Surrogate-model predictions

formula	method	remark	work of separation [J m⁻²]
cubic ZrO2(111) with a Cu3Au-type HfIr3(111) overlayer	surrogate r2SCAN+rVV10	this method failed a lab check: work of separation	1.64
cubic SrTiO3(110) with a hexagonal Zr5Ge3(10-10) overlayer	surrogate r2SCAN+rVV10	this method failed a lab check: work of separation	2.59